- Sc5Si3 on GaN(000-1): ML-r2SCAN with HSE06 band edges (remark: this method failed a lab check) electron barrier 0.67 eV
- LaSi deposited on 4H-SiC(0001): ML-r2SCAN with HSE06 band edges (remark: this method failed a lab check) electron barrier 0.98 eV
- Mo2C deposited on β-Ga2O3(-201): ML-r2SCAN with HSE06 band edges (remark: this method failed a lab check) electron barrier 0.17 eV
- PtAl2 deposited on O-terminated diamond(110): ML-r2SCAN with HSE06 band edges (remark: this method failed a lab check) electron barrier 3.40 eV
- LaS deposited on O-terminated diamond(110): ML-r2SCAN with HSE06 band edges (remark: this method failed a lab check) electron barrier 3.31 eV
- NiGa deposited on c-BN(110): ML-r2SCAN with HSE06 band edges (remark: this method failed a lab check) electron barrier 2.71 eV
- V2B3 deposited on AlGaSb2(110): ML-r2SCAN with HSE06 band edges (remark: this method failed a lab check) electron barrier 0.33 eV
- Y3Si5 deposited on β-Ga2O3(100): ML-r2SCAN with HSE06 band edges (remark: this method failed a lab check) electron barrier 0.05 eV
- Pt7Cu on 4H-SiC(0001): ML-r2SCAN with HSE06 band edges (remark: this method failed a lab check) electron barrier 1.97 eV
- α-FeSi2 on Ge(111): ML-r2SCAN with HSE06 band edges (remark: this method failed a lab check) electron barrier 0.69 eV
- Hf5Ga3 on β-Ga2O3(100): ML-r2SCAN with HSE06 band edges (remark: this method failed a lab check) electron barrier 0.05 eV
- Pt3In on InGaP2(001): ML-r2SCAN with HSE06 band edges (remark: this method failed a lab check) electron barrier 0.92 eV
- Ta2AlC deposited on GaAs(001): ML-r2SCAN with HSE06 band edges (remark: this method failed a lab check) electron barrier 0.40 eV
- Pt3In deposited on GaN(000-1): ML-r2SCAN with HSE06 band edges (remark: this method failed a lab check) electron barrier 1.85 eV
- Nb3Au deposited on α-Ga2O3(0001): ML-r2SCAN with HSE06 band edges (remark: this method failed a lab check) electron barrier 0.39 eV
- Cu deposited on α-Ga2O3(0001): ML-r2SCAN with HSE06 band edges (remark: this method failed a lab check) electron barrier 1.62 eV
- MgCu2 on AlGaN2(10-10): ML-r2SCAN with HSE06 band edges (remark: this method failed a lab check) electron barrier 2.34 eV
- TaPt3 deposited on SiGe(110): ML-r2SCAN with HSE06 band edges (remark: this method failed a lab check) electron barrier 0.75 eV
- NbGa3 on Si(111), with segregated H: ML-r2SCAN with HSE06 band edges (remark: this method failed a lab check) electron barrier 0.51 eV
- PtTe deposited on Ge(001): ML-r2SCAN with HSE06 band edges (remark: this method failed a lab check) electron barrier 0.70 eV
- MgLa deposited on β-Ga2O3(001): ML-r2SCAN with HSE06 band edges (remark: this method failed a lab check) electron barrier -0.13 eV
- PdSb2 on diamond(001): ML-r2SCAN with HSE06 band edges (remark: this method failed a lab check) electron barrier 4.39 eV
- RhGa deposited on ZnSe(001): ML-r2SCAN with HSE06 band edges (remark: this method failed a lab check) electron barrier 1.11 eV
- Ru2Si deposited on SiGe(110): ML-r2SCAN with HSE06 band edges (remark: this method failed a lab check) electron barrier 0.73 eV
- Nb3Sn on CdZnTe2(001): ML-r2SCAN with HSE06 band edges (remark: this method failed a lab check) electron barrier 0.84 eV
- Pd2B deposited on BAs(001): ML-r2SCAN with HSE06 band edges (remark: this method failed a lab check) electron barrier 1.38 eV
- PdCoO2 on O-terminated diamond(001): ML-r2SCAN with HSE06 band edges (remark: this method failed a lab check) electron barrier 2.99 eV
- Ti3Pd5 deposited on BAs(001): ML-r2SCAN with HSE06 band edges (remark: this method failed a lab check) electron barrier 1.23 eV
- Mg2Cu on InGaAs2(001): ML-r2SCAN with HSE06 band edges (remark: this method failed a lab check) electron barrier -0.27 eV
- Er3Si5 on β-Ga2O3(100): ML-r2SCAN with HSE06 band edges (remark: this method failed a lab check; 4f levels left out) electron barrier 0.01 eV
- Rh2Ge on β-Ga2O3(001): ML-r2SCAN with HSE06 band edges (remark: this method failed a lab check) electron barrier 1.05 eV
- Ti2In5 deposited on ZnSe(110): ML-r2SCAN with HSE06 band edges (remark: this method failed a lab check) electron barrier 0.84 eV